Estimates, from a fitted model

# ML-estimated compression modulus [GPa]
CdCl is 23
NPS₃ is 12
CoFe0.95Al0.05O3 is 220
SiPr2SeO4 is 110
Tb2Hg3Se2Cl8 is 28
Ba₂MgMoN₄ is 80
Fe1.05Te0.98O0.02 is 33
AlFO₄Te is 90
SrSi3SO9 is 63
P2Cu3Si0.1O7.9 is 66
CGa₂V₂ (P6₃/mmc, hexagonal) is 160
HoIr₁.₉Fe₀.₁ is 210
BrGeO (Pmmn, orthorhombic) is 19
FeReS₆Sr₂ is 65
EuV(GeLi3)2 is 39
CuO₄P₂ is 31